Within ML-DFT-r2SCAN, TiPd5Se (space group P4/mmm) is found to have an average sound velocity of 2.40 km/s. Within ML-DFT-r2SCAN, HfMg2Ru2 (space group I4/mmm) is found to have an elastic stiffness C66 of 72.8 GPa.